Machine-learning estimates:

TaFe4Ca [F-43m]; ML-DFT-r2SCAN; Debye-averaged speed of sound: 3.36 km s⁻¹
Sc4VZn2Cr2 [#123]; ML-DFT-r2SCAN; Debye-averaged speed of sound: 3.46 km s⁻¹
Ti4Cu2AuGa [R-3m]; ML-DFT-r2SCAN; Debye-averaged speed of sound: 2.76 km s⁻¹
Y8Cu22Ge2Pd3 [#146]; ML-DFT-r2SCAN; Debye-averaged speed of sound: 2.52 km s⁻¹
Sc8Ru2Ga [#44]; ML-DFT-r2SCAN; Debye-averaged speed of sound: 2.87 km s⁻¹
MnTeS2 [Cm]; ML-r2SCAN+rVV10; Debye-averaged speed of sound: 1.87 km s⁻¹
ScAlSiO5 [Pnnm]; ML-r2SCAN+U; Debye-averaged speed of sound: 5.66 km s⁻¹
Sb2O2Br6 [#14]; ML-r2SCAN+rVV10; Debye-averaged speed of sound: 1.42 km s⁻¹